* Hf3Ti on amorphous Al2O3, interfacial oxygen 4.5 nm⁻²: ML-DFT-r2SCAN (remark: a learned potential made the glass) unrelaxed work of separation 2.96 J m⁻²
* In0.625Ga0.375As0.875P0.125/AlAs heterostructure, coherently strained to (001)-oriented GaAs: ML-HSE06+SOC (remark: this method failed a lab check) valence band step from AlAs to In0.625Ga0.375As0.875P0.125 0.72 eV
* CsKBeH4 (space group Cmcm, No. 63): ML-DFT-r2SCAN effective mass of electrons 0.72 m_0
* amorphous In0.8Sc0.2O1.5/WSe2 monolayer: ML-r²SCAN with hybrid band edges (remark: a learned potential made the glass; this method failed a lab check) conduction band offset (In0.8Sc0.2O1.5 minus WSe2) -0.99 eV
* La3Bi7 (space group Cmmm, No. 65): ML-DFT-r2SCAN ΔH_f -0.73 eV atom⁻¹
* Co(Pd) alloy at 450 K: ML-DFT-r2SCAN grain boundary segregation free energy -0.32 eV
* ZnGa2GeN4 (space group I-42m, No. 121), (102) surface: ML-DFT-r2SCAN γ_surf 2.02 J m⁻²
* KPd8Se4Br8 (space group P-4m2, No. 115): ML-DFT-r2SCAN ΔH_f -0.54 eV atom⁻¹